Surrogate-model predictions

We ran estimated r2SCAN on mobile interstitial Co [+2] in Al2O3 (corundum) and found that its diffusion barrier is 3.2 eV.